- GaAs<sub>1−x</sub>P<sub>x</sub> (x = 0.5)/Si<sub>1−x</sub>Ge<sub>x</sub> (x = 0.65625) heterojunction, pseudomorphic on Si<sub>0.5625</sub>Ge<sub>0.4375</sub>(001): ML-HSE06 with spin–orbit coupling (remark: this method failed a lab check) electron barrier from the first layer into the second -0.2 eV
- MgS (space group R3m), interstitial Li: ML-hybrid DFT (HSE06) (remark: further charges may be stable) transition level above valence band (+1/0) 4.5 eV
- amorphous As29In42S29: ML-r2SCAN+rVV10 (remark: a learned potential made the glass) formation energy -0.4 eV/atom
- Co<sub>45</sub>Ti<sub>22</sub>N<sub>17</sub>W<sub>16</sub> glass: ML-DFT (r2SCAN) (remark: a learned potential made the glass) density 9.7 g/cm³
- hexagonal BaNaLa<sub>2</sub>OsO<sub>7</sub> (21-30) (space group P6<sub>3</sub>mc, No. 186), from the bulk band edges: ML-hybrid DFT (HSE06) ionization energy 4.1 eV
- CaF<sub>2</sub>(111) [Fm-3m]/Rb<sub>2</sub>Se<sub>3</sub>(110) [Cmc2<sub>1</sub>]: ML-r2SCAN+rVV10 (remark: this method failed a lab check) work of separation 0.2 J/m²
- CuAu(101) on a C-terminated MoC(0001) substrate: ML-r2SCAN+rVV10 (remark: this method failed a lab check) work of separation 3.4 J/m²
- Ta<sub>2</sub>O<sub>5</sub>-SiO<sub>2</sub>-Al<sub>2</sub>O<sub>3</sub> glass (35.5 mol% Ta<sub>2</sub>O<sub>5</sub> and 9.4 mol% Al<sub>2</sub>O<sub>3</sub>, balance SiO<sub>2</sub>): an ML model of a learned potential density 4.6 g/cm³